# ML estimates for known or invented materials (not calculations)

Q: What does ML-r²SCAN give for a pair of B_Cr and Cr_B antisite defects in ThCrB4 (Pbam, #55) (charge: 0)?
A: The E_f (close antisite pair) is 4.43 eV.

Task: estimate the ML-r²SCAN result for a pair of Al_Ag and Ag_Al antisite defects in Ag6Zn3Al (P21/m, #11) (charge: 0).
Answer: E_f (close antisite pair) 0.00 eV

Q: What does ML-r²SCAN give for a pair of Zn_Sc and Sc_Zn antisite defects in ScZn (Cmcm, #63) (charge: 0)?
A: The E_f (close antisite pair) is 2.10 eV.

Q: What does ML-r²SCAN give for a pair of Ag_Ge and Ge_Ag antisite defects in Ag3GeO4 (C2/c, #15) (charge: 0)?
A: The E_f (close antisite pair) is 2.49 eV.

Q: What does ML-r²SCAN give for Si and Sr on each other's sites in SrSi4 (I4/mmm) (charge: 0)?
A: The E_f (close antisite pair) is 3.82 eV.

Task: estimate the ML-r²SCAN result for Pt and Ba on each other's sites in BaPtAs2 (Cmcm) (charge: 0).
Answer: E_f (close antisite pair) 4.30 eV

Q: What does ML-r²SCAN give for Cu and As on each other's sites in Cu3AsS4 (I-42m) (charge: 0)?
A: The E_f (close antisite pair) is 1.64 eV.

Q: What does ML-r²SCAN give for a pair of P_Mg and Mg_P antisite defects in MgP4O11 (Cmce, #64) (charge: 0)?
A: The E_f (close antisite pair) is 5.05 eV.

Q: What does ML-r²SCAN give for a pair of Zn_Pt and Pt_Zn antisite defects in Pt5ZnSi (P4/mmm, #123) (charge: 0)?
A: The E_f (close antisite pair) is 1.02 eV.

Q: What does ML-r²SCAN give for a pair of Ta_La and La_Ta antisite defects in La8Ta3 (P-1, #2) (charge: 0)?
A: The E_f (close antisite pair) is 1.47 eV.

Q: What does ML-r²SCAN give for a pair of Sn_Pd and Pd_Sn antisite defects in Pd12AlSn3 (P4/mmm, #123) (charge: 0)?
A: The E_f (close antisite pair) is 0.95 eV.

Task: estimate the ML-r²SCAN+rVV10 result for a pair of Sb_Si and Si_Sb antisite defects in SiSb4Se8 (F-43m, #216) (charge: 0).
Answer: E_f (close antisite pair) 1.16 eV

Q: What does ML-r²SCAN give for C and La on each other's sites in La4CSe3 (P2/c) (charge: 0)?
A: The E_f (close antisite pair) is 8.52 eV.

Q: What does ML-r²SCAN give for Ga and Zr on each other's sites in ZrGaF (P-62m) (charge: 0)?
A: The E_f (close antisite pair) is 3.18 eV.

Q: What does ML-r²SCAN+rVV10 give for a pair of Ba_Zn and Zn_Ba antisite defects in BaZn2P2 (P-3m1, #164) (charge: 0)?
A: The E_f (close antisite pair) is 4.42 eV.

Task: estimate the ML-r²SCAN+rVV10 result for a pair of Sc_Ga and Ga_Sc antisite defects in HfSc2Ga3Sb5 (P3m1, #156) (charge: 0).
Answer: E_f (close antisite pair) 1.52 eV